Calculated results with some random noise added

Task: estimate the approximate HSE06 result for a nearest-neighbor pair of a S vacancy and a S vacancy in bulk 2H-MoS2.
Answer: association energy for v_S(-1) + v_S(0) → v_S–v_S(-1) -0.07 eV

Q: What does approximate HSE06 give for Sc on Si's site next to interstitial C in 4H-SiC (P63mc)?
A: The binding energy of the neutral pair is 2.36 eV.

Task: estimate the approximate HSE06 result for C at an O site paired with a F atom at an interstitial site in monoclinic ZrO2 (P21/c) (remark: C_O–F_i(0) can rearrange into a lower defect; the host may rearrange around C_O–F_i(0); C_O–F_i(-1) can rearrange into a lower defect; the host may rearrange around C_O–F_i(-1); C_O–F_i can rearrange into a lower defect).
Answer: transition level below conduction band (0/-1) 1.94 eV

Q: What does approximate HSE06 give for Si on Hf's site next to Sr on Hf's site in HfZrO4 (Pc) (an ordered alloy) (remark: some electrons of Si_Hf(-2) may be the host's own)?
A: The complex binding energy with E_F at the conduction band's bottom is -0.29 eV.

Task: estimate the approximate HSE06 result for Mg replacing an Al atom next to S on the N site in wurtzite AlN (P63mc).
Answer: complex binding energy with E_F at mid-gap 1.02 eV

Task: estimate the approximate HSE06 result for the Zn-on-Ga substitution paired with the Be_Ga substitutional defect at nearest-neighbour distance in monoclinic Ga2O3.
Answer: position of the 0/-1 level above the VBM 1.55 eV

Task: estimate the approximate HSE06 result for the Te-on-As substitution immediately neighbouring substitutional Be on the Al site in zinc-blende AlAs (F-43m).
Answer: stabilization energy of the pair in Be_Al(-1) + Te_As(+1) → Be_Al–Te_As(0) 0.37 eV

Task: estimate the approximate HSE06 result for a vacancy of Ge next to interstitial O in germanium.
Answer: binding energy (attraction positive) for v_Ge(-2) + O_i(0) → v_Ge–O_i(-2) 1.36 eV